# Neural-network predictions

## zinc-blende ZnTe (110)/cubic MgTe2 (100) heterostructure
ML-r²SCAN+rVV10 with HSE06 band edges results
valence band discontinuity ΔEv (positive if higher in ZnTe): 0.2 eV

## Al2CS in P-4m2, Cr on Al's site
ML-r²SCAN with HSE06 band edges results
remark: further charges may be stable
ε(+/0) − Ev: 0.9 eV

## Na2SnTeO6 in No. 34
ML-DFT (r2SCAN) results
conduction-band effective mass: 0.4 mₑ

## film of crystalline V3Al on Al2O3
ML-DFT (r2SCAN) results
remark: a learned potential made the glass
unrelaxed W_sep: 2.9 J/m²

## rhombohedral RbSmS2 (0001)/antifluorite Na2O (110) heterostructure
ML-r²SCAN+rVV10 with HSE06 band edges results
remark: 4f levels left out
valence band discontinuity ΔEv (positive if higher in RbSmS2): 0.8 eV

## ScRh9Zn2 in No. 123
ML-DFT (r2SCAN) results
Drude plasma frequency: 4.6 eV

## CoMo2S4(20-1) surface in No. 12
ML-DFT-PBEsol results
electron work function: 4.9 eV

## P21/m TaSe3(10-1) on P63/m AcCl3(10-10)
ML-r²SCAN+rVV10 with HSE06 band edges results
remark: this method failed a lab check
n-SBH: 3.0 eV

## AlGaN2 (10-10) covered by ErGa2
ML-r²SCAN with HSE06 band edges results
remark: this method failed a lab check; 4f levels left out
n-SBH: 1.6 eV

## rhenium(III) bromide in No. 166
ML-hybrid DFT (HSE06) results
predicted E_gap: 1.7 eV

## MnFeAl(101) surface in No. 62
ML-DFT (r2SCAN) results
electron work function: 4.1 eV

## GaCd in No. 227
ML-r²SCAN, quasi-harmonic to first order results
r²SCAN orientation-averaged coefficient of linear thermal expansion at room temperature: 25 10⁻⁶/K